# Values estimated by a neural network for real and hypothetical materials

Calculations on a film of silver(111) [Fm-3m] on lithium cyanamide (101) [I4/mmm] with ML-r²SCAN+rVV10 with HSE06 band edges (remark: this method failed a lab check) yield a Schottky barrier to the conduction band of 2.89 eV. With ML-r²SCAN+rVV10 with HSE06 band edges, we obtain for the potassium fluoride (100) [Fm-3m]/lanthanum vanadate (010) [P21/c] interface a valence band offset (film relative to the substrate) of -1.17 eV.